Estimates for ideal, clean interfaces

P-6m2 WC(10-11) on top of C2/c ZnSiO3(100) by ML-predicted r2SCAN+rVV10 (remark: this method failed a lab check: work of separation) → ideal work of separation 2.1 J m⁻²
Pm-3m YbHg(110) on top of Pnma ScAlO3(001) by ML-predicted r2SCAN+rVV10 (remark: this method failed a lab check: work of separation) → ideal work of separation 1.7 J m⁻²
Pm-3m TmAu(100) on P213 RhSi(100) by ML-predicted r2SCAN+rVV10 → ideal work of separation 3.4 J m⁻²
I-42d ZnGeP2(110) on P21/c Ba2TiO4(10-1) by ML-predicted r2SCAN+rVV10 → ideal work of separation 1.1 J m⁻²